Machine-learning estimates, not calculations

Compound  Symmetry  System  Method  Remark  Result
Si3N4  P63/m  migration of interstitial O, β-phase, charge +2  ML-estimated r2SCAN  -  rate-limiting migration barrier 1.35 eV
α-quartz SiO2  -  Y on Si's site next to interstitial Cu  ML-predicted HSE06  shallow levels aren't counted  E(0/-2) − E_VBM 6.7 eV
ZnO  P63mc  Ba interstitial in the +2 charge state, wurtzite  ML-estimated r2SCAN  -  migration barrier 0.74 eV
monoclinic ZrO2  -  vacancy left by a missing Zr atom immediately neighbouring interstitial Cr  ML-estimated HSE06  shallow levels aren't counted  E(-1/-2) − E_VBM 3 eV
silicon  -  extra, interstitial Cu atom beside a N atom occupying a Si site  ML-estimated HSE06  -  binding energy (positive if they attract) (Fermi level at mid-gap) 1.15 eV
α-SnO  P4/nmm  substitutional Ga on the Sn site directly beside Mg occupying one Sn site  estimated HSE06  -  neutral complex dissociation energy 0.1 eV
4H-SiC  -  nearest-neighbour pair of Ti substituting for Si and Fe at an interstitial site  estimated HSE06  -  binding energy associated with Ti_Si(0) + Fe_i(0) → Ti_Si–Fe_i(0) 0.69 eV
tetragonal SrTiO3  -  beryllium atom occupying a strontium site next to strontium replacing a titanium atom  ML-HSE06  -  binding energy (positive if they attract) (Fermi level at the conduction band's bottom) 0.7 eV
monoclinic Ga2O3  -  vacancy left by a missing O atom and an extra Li atom between lattice sites on neighbouring sites  estimated HSE06  -  binding energy (positive if they attract) (between neutral defects) 0.17 eV
GaSb-I  -  first-neighbour pair formed by a vacancy left by a missing Sb atom and a single F interstitial  surrogate HSE06  shallow levels aren't counted  transition level above valence band (0/-2) 0.67 eV
anatase TiO2  -  N_O-Sn_Ti pair  ML-estimated HSE06  shallow levels aren't counted  ε(+5/-1) − E_V 2.13 eV
bulk 2H-WSe2  -  +1 state of P_int  surrogate HSE06  -  kinetic barrier to long-range diffusion 1.1 eV
zinc-blende CdTe  F-43m  complex of a Na_Cd substitution and an Y_Cd substitution  estimated HSE06  -  binding energy (positive if they attract) (between neutral defects) 1.81 eV
monoclinic HfO2  -  Li substituting for Hf paired with a F interstitial  ML-estimated HSE06  -  binding energy (positive if they attract) (between neutral defects) 0.63 eV
α-quartz GeO2  P3121  S occupying one O site next to one Hf atom in place of a host Ge atom  estimated HSE06  -  binding energy of the pair in charge state +3 1.15 eV
bcc W  -  K_W with a neighbouring V_W  estimated r2SCAN  -  migration barrier 2.19 eV
InP  F-43m  migration of interstitial Ni, zinc-blende, charge +1  ML-predicted r2SCAN  -  activation energy for migration 0.45 eV
cubic Y2O3  Ia-3  1NN complex of one Zn atom in place of a host Y atom with the Ga-on-Y substitution  ML-predicted HSE06  shallow levels aren't counted  ε(-1/-3) above the valence band maximum 5.2 eV
crystalline InGaZnO4, with Ga and Zn ordered in rows  -  Ge atom occupying an In site paired with an O_i interstitial  ML-HSE06  shallow levels aren't counted  (+2/+1) level measured from the valence band maximum 0.21 eV
zinc-blende GaAs  F-43m  Ni atom at an interstitial site beside interstitial F  estimated HSE06  -  fixed-charge binding energy for F_i(-1) + Ni_i(+1) → F_i–Ni_i(0) 0.57 eV
bixbyite In2O3  -  nearest-neighbor pair of a N_i interstitial and a Fe_In substitution  ML-HSE06  -  complex binding energy, Fe_In(0) + N_i(0) → Fe_In–N_i(0) 0.76 eV
α-Al2O3  -  nearest-neighbour configuration of W at a site normally held by Al and Li at a site normally held by Al  estimated HSE06  shallow levels aren't counted  position of the -2/-3 level above the VBM 7.5 eV
A-type La2O3  -  As on La's site next to interstitial K  surrogate HSE06  shallow levels aren't counted  +3/+1 level, VBM-referenced 2.49 eV
MgO  -  diffusing Fe interstitials with charge +3, rock-salt  ML-predicted r2SCAN  -  rate-limiting migration barrier 0.77 eV
wurtzite AlN  -  In substituting for Al and one Ca atom in place of a host Al atom on neighbouring sites  ML-predicted HSE06  shallow levels aren't counted  ε(0/-1) referenced to the valence band edge 1.08 eV
h-BN  -  Be at a B site next to an extra, interstitial Cl atom  ML-HSE06  shallow levels aren't counted  ε(0/-2) referenced to the valence band edge 4.55 eV
diamond-cubic Ge  Fd-3m  single Sn atom replacing Ge as a nearest neighbour of one Mn atom in an interstitial position  estimated HSE06  -  binding energy (positive if they attract) (Sn_Ge(0) + Mn_i(+2) → Sn_Ge–Mn_i(+2)) 0.07 eV
fluorite CaF2  -  complex of one P atom in place of a host Ca atom and a single Co interstitial at nearest-neighbour separation  surrogate HSE06  -  binding energy (positive if they attract) (P_Ca(+3) + Co_i(+3) → P_Ca–Co_i(+6)) -1.61 eV
wurtzite GaN  -  F_N substitution next to a V_N vacancy  ML-predicted HSE06  -  binding energy of the neutral pair 0.84 eV
HfZrO4  Pc  Be-on-Zr substitution immediately neighbouring substitutional Ti on the Zr site, an ordered alloy  ML-HSE06  -  reaction energy gain for Be_Zr(+1) + Ti_Zr(+1) → Be_Zr–Ti_Zr(+2) 0.4 eV
GaP  F-43m  interstitial Cu diffusion, zinc-blende, charge +2  estimated r2SCAN  -  kinetic barrier to long-range diffusion 0.58 eV
zinc-blende SiGe  -  nearest-neighbour pair of Fe substituting for Si and substitutional S on the Si site, an ordered alloy  ML-HSE06  -  binding energy (positive if they attract) (Fermi level at the conduction band's bottom) 0.31 eV